# Neural-network predictions for real and hypothetical materials (not simulated directly)

At the ML-DFT-r2SCAN level, Sb3S in contact with a-ZrO2 (remark: a learned potential made the glass) shows a unrelaxed work of separation of 0.5 J/m².

According to ML-DFT-r2SCAN, Sr6Ag2Au (P21/c) has a predicted band gap of 0.0 eV.

According to ML-DFT-r2SCAN, glassy La–Ta–As–Te (28 at.% La, 11 at.% Ta, 13 at.% As and 48 at.% Te) (remark: a learned potential made the glass) has a static dielectric constant of 24.

At the ML model of a dielectric-dependent hybrid + SOC level, Na0.5Ag0.5TaO3/Sr0.5Pb0.5HfO3 on PbHf0.75Sn0.25O3(001) (remark: this method failed a lab check) shows a hole barrier from the first layer into the second of -0.4 eV.

At the ML-DFT-r2SCAN level, glassy Si-La-Ti-O-N (cation ratio Si:La:Ti = 49:47:4, N/(N+O) = 0.17) (remark: a learned potential made the glass) shows a formation energy of -3.0 eV/atom.

At the ML-r2SCAN with HSE06 band edges level, the GaN(0001)–V4As3 interface (remark: this method failed a lab check) shows an electron barrier of 0.8 eV.

According to ML-DFT-r2SCAN, Ga7 Ti8 V7 Zr2 (P-4m2) has a bulk modulus of 119 GPa.

At the ML-r2SCAN+U level, RbBa2PuFe2CuO10 (P21/c) shows an electron effective mass of 4 m_e.

At the ML-r2SCAN with hybrid band edges level, the a-Y0.9Al0.1O1.5/1L WSe2 interface (remark: a learned potential made the glass; this method failed a lab check) shows an electron barrier of 2.7 eV.

At the ML-DFT-r2SCAN level, an amorphous SiO2–HfO2 dielectric stack whose holmium oxide interlayer contains 10.9×10¹⁴ cations per square centimetre (remark: a learned potential made the glass; this method failed a lab check; the HfO2 is largely crystalline) shows a threshold shift of -0.34 V.

According to ML-r2SCAN+rVV10, C15H14CoN2O4 (P-1) has a predicted band gap of 1.5 eV.

At the ML model of a dielectric-dependent hybrid + SOC level, PbZr0.75Ti0.25O3/Sr0.5Pb0.5Zr0.75Ti0.25O3 on KTaO3(001) (remark: this method failed a lab check) shows an electron barrier from the first layer into the second of 0.3 eV.